# Values estimated by a neural network (not simulated directly)

With ML-r2SCAN, we obtain for Zr10RhSb5 [I422] a formation energy per atom including spin-orbit coupling of -0.8 eV per atom.
Calculations on H21C17N5O4 [P-1] with ML-r2SCAN+rVV10 yield an energy separation between the two highest valence bands of 0.06 eV.
Calculations on R32 Ni3Se2(01-12) on Fm-3m KI(100) with ML-r2SCAN+rVV10 with HSE06 band edges (remark: this method failed a lab check) yield a p-SBH of 2.1 eV.
With ML-r2SCAN and HSE06, we obtain for Nd3MnAlSe7 [P-1] a reflectivity below the band gap of 0.21.
Calculations on Hf<sub>7</sub>TiSi<sub>4</sub>SO<sub>7</sub> [Pm, no. 6] with ML-r2SCAN yield an E<sub>coh</sub> of 6.8 eV per atom.
Calculations on ReBr<sub>2</sub>F<sub>2</sub> [Fdd2, no. 43] with ML-r2SCAN+rVV10 yield a largest local moment of 1.2 μB.
With ML-r2SCAN+U, we obtain for Mg2Ru3O8 [P-1] an E(next same-spin CB) − E(lowest CB) of 0.0 eV.
Calculations on Sr<sub>3</sub>SnPtO<sub>7</sub> [R3m, no. 160] with ML-r2SCAN yield an estimated dE_g^dir/d ln V of -3.2 eV.